| formula | space group | functional | mean electron mass [electron masses] |
|---|---|---|---|
| K3Ca3AlSb4 | P63mc | ML-r²SCAN | 0.56 |
| Ca2Mg3Mo5O15 (calcium magnesium molybdenum oxide) | Cm, No. 8 | ML-r²SCAN+U | 9.6 |
| Ag7Zr6F31 | R-3 | ML-r²SCAN | 0.74 |
| Cs2Ge2Bi2H2S7 | P21/m, No. 11 | ML-r²SCAN+rVV10 | 0.59 |
| Sr3Te2Br2 | I213, No. 199 | ML-r²SCAN+rVV10 | 0.69 |
| Np2UMo6O18 (neptunium uranium molybdenum oxide) | P212121, No. 19 | ML-r²SCAN+U | 25.3 |
| Li2AlO(BO3) | P21/c, No. 14 | ML-r²SCAN | 0.59 |
| Sr18H3I6N11 | P-3m1, No. 164 | ML-r²SCAN+rVV10 | 0.69 |
| Ca2BiTaO6 (calcium bismuth tantalum oxide) | P21/c, No. 14 | ML-r²SCAN | 0.77 |
| BaCa2MgZnSe6 | P1, No. 1 | ML-r²SCAN | 0.65 |
| Rb3Sr2NpO6 | C2/m | ML-r²SCAN | 13.6 |
| Tl2Ti4O9 | P-3c1 | ML-r²SCAN+rVV10 | 3.1 |
| La4YAlO9 (lanthanum yttrium aluminum oxide) | P63/mmc, No. 194 | ML-r²SCAN | 0.92 |
| C12H12InF2N3O | P-1 | ML-r²SCAN+rVV10 | 6.1 |
| Gd8Ge3H6Cl6 | P1 | ML-r²SCAN+rVV10 | 1.14 |
| P2FeF8 | C2/m, No. 12 | ML-r²SCAN+U | 3.9 |